compound, symmetry, theory, result
Bi2MgS4, R-3m, ML-r2SCAN shifted to the HSE06 gap with spin–orbit coupling, Δn (long-wavelength limit) 0.21
rhombohedral Rb6PoO6, "R-3, #148", ML-r2SCAN, electron effective mass me* along the c direction 0.6 m_e